Machine-learning estimates, not calculations

{"formula": "ZrW2(111) [Fd-3m]/Er(0001) [P6_3/mmc]", "xc": "estimated r2SCAN+rVV10", "interfacial work of separation [J/m²]": 4}
{"formula": "MgCO3(10−14)/Os(0001) interface", "xc": "estimated r2SCAN+rVV10", "remark": "this method failed a lab check: a work of adhesion's change between two substrates", "interfacial work of separation [J/m²]": 0.7}
{"formula": "ScAlO3(100) [Pnma]/Bi12SiO20(110) [I23]", "xc": "estimated r2SCAN+rVV10", "interfacial work of separation [J/m²]": 1.2}
{"formula": "Co2Si(101) [Pnma]/RbSmS2(10-14) [R-3m]", "xc": "estimated r2SCAN+rVV10", "remark": "this method failed a lab check: work of separation", "interfacial work of separation [J/m²]": 1.6}
{"formula": "CaGeN2(001) [I-42d]/ZnO(11-20) [P6_3mc]", "xc": "estimated r2SCAN+rVV10", "interfacial work of separation [J/m²]": 2.7}
{"formula": "TbHg(111) [Pm-3m]/Ti3O(0001) [P-31c]", "xc": "estimated r2SCAN+rVV10", "interfacial work of separation [J/m²]": 3.2}
{"formula": "Pm-3m TmAu(100) on P63/mmc Cr2AlC(0001)", "xc": "estimated r2SCAN+rVV10", "interfacial work of separation [J/m²]": 3.5}
{"formula": "Li(111) [Im-3m]/Er2O2Se(0001) [P-3m1]", "xc": "estimated r2SCAN+rVV10", "remark": "this method failed a lab check: work of separation", "interfacial work of separation [J/m²]": 1.3}
{"formula": "MoSi-terminated Mo3Si(001)/Tl(0001) interface", "xc": "estimated r2SCAN+rVV10", "remark": "this method has passed no lab check, and failed one on pairs that react", "interfacial work of separation [J/m²]": 1.6}
{"formula": "Mo3Ga(110) [Pm-3n]/Nb3Pt(110) [Pm-3n]", "xc": "estimated r2SCAN+rVV10", "interfacial work of separation [J/m²]": 6.3}
{"formula": "TiN(100) [Fm-3m]/Sr2B2O5(001) [P2_1/c]", "xc": "estimated r2SCAN+rVV10", "remark": "this method failed a lab check: work of separation", "interfacial work of separation [J/m²]": 0.8}
{"formula": "I4/mmm NbPd3(001) on P21/c LaTaO4(100)", "xc": "estimated r2SCAN+rVV10", "remark": "this method failed a lab check: work of separation", "interfacial work of separation [J/m²]": 1.8}
{"formula": "P4/mmm TiAl(001) on P-3m1 HfTe2(0001)", "xc": "estimated r2SCAN+rVV10", "interfacial work of separation [J/m²]": 1.8}
{"formula": "ScGe(010) [Cmcm]/CoCr2O4(110) [Fd-3m]", "xc": "estimated r2SCAN+rVV10", "remark": "this method failed a lab check: work of separation", "interfacial work of separation [J/m²]": 2.3}
{"formula": "MgBr2(0001) [P-3m1]/NaScO2(10-14) [R-3m]", "xc": "estimated r2SCAN+rVV10", "interfacial work of separation [J/m²]": 0.2}
{"formula": "4H SiC(0001)A/MgCl2(0001) [P-3m1]", "xc": "estimated r2SCAN+rVV10", "interfacial work of separation [J/m²]": 0.2}